These calculated values have been blurred a little, so none is exact

alumina [R-3c], Pd interstitial migration, corundum, +2 charge state, unpaired electrons: 2 by approximate r2SCAN (remark: If the spin changes on the way, to 0 unpaired electrons, the barrier in r2SCAN could be as low as 2.42 eV; If the spin changes on the way, to 0 unpaired electrons, the barrier in HSE06 could be as low as 2.41 eV) → Em (3D) 2.93 eV
BeO [P63mc], In migration by the vacancy mechanism, wurtzite, on Be's site, paired with a vacancy of Be, charge -1 by approximate HSE06 → migration barrier within the (0 0 1) plane 2.48 eV
gallium antimonide, P interstitial migration, +1 charge state by approximate HSE06 → Em (3D) 0.89 eV
carbon [Fd-3m], vacancy-mediated Se diffusion on the C sublattice, diamond-cubic, neutral by approximate HSE06 (remark: r2SCAN's barrier changed by +0.40 eV from the smaller supercell to the larger, so it may not be converged in the cell's size; The program warned of excitonic_instability at the lowest form or on the highest hop, so an electronic state may not be the lowest; At the highest saddle the closed shell isn't the lowest electronic state) → Em (3D) 9.05 eV
gallium nitride, Sb interstitial migration, -1 charge state by approximate r2SCAN (remark: In r2SCAN a form with the displaced host atom further from the guest, or the host further rearranged, lies up to 0.3 eV below the lowest compact form) → migration barrier within the (0 0 1) plane 1.85 eV
zinc telluride, Cr interstitial migration, +1 charge state, unpaired electrons: 5 by approximate r2SCAN → Em (3D) 0.31 eV
zinc sulfide [F-43m], Pd interstitial migration, zinc-blende, neutral by approximate r2SCAN → Em (3D) 0.32 eV
lithium tantalate [R3c], vacancy-mediated C diffusion on the O sublattice, rhombohedral, neutral by approximate r2SCAN (remark: The lowest form's or the saddle's largest moves, in the smaller cell and then in HSE06, add up to over 0.8 Å, so HSE06's value is less sure) → migration barrier within the (0 0 1) plane 2.1 eV
tin dioxide [P42/mnm], vacancy-mediated Ge diffusion on the Sn sublattice, rutile, -4 charge state by approximate r2SCAN (remark: r2SCAN's barrier changed by -0.31 eV from the smaller supercell to the larger, so it may not be converged in the cell's size) → Em (3D) 2.78 eV
hafnium oxide [Pca21], C interstitial migration, polar orthorhombic, -2 charge state by approximate r2SCAN → migration barrier height along [0 0 1] 1.28 eV
zinc oxide, Pt interstitial migration, neutral by approximate r2SCAN → migration barrier within the (0 0 1) plane 0.87 eV
zirconium silicate [I41/amd], Sn interstitial migration, zircon-type, +4 charge state by approximate r2SCAN (remark: In r2SCAN a form with the displaced host atom further from the guest, or the host further rearranged, lies up to 0.6 eV below the lowest compact form) → migration barrier height along [0 0 1] 0.43 eV
ordered In0.5Ga0.5As [P-4m2], B interstitial migration, ordered zinc-blende, +1 charge state by approximate r2SCAN → migration barrier within the (0 0 1) plane 0.99 eV
tungsten diselenide [P63/mmc], vacancy-mediated O diffusion on the Se sublattice, bulk 2H, neutral by approximate r2SCAN → migration barrier within the (0 0 1) plane 3.49 eV
aluminum nitride, Na interstitial migration, +1 charge state by approximate r2SCAN (remark: r2SCAN's barrier changed by +0.40 eV from the smaller supercell to the larger, so it may not be converged in the cell's size) → migration barrier within the (0 0 1) plane 1.14 eV
SnO [P4/nmm], As migration by the interstitial mechanism, tetragonal, charge -1 by approximate r2SCAN → migration barrier within the (0 0 1) plane 0.87 eV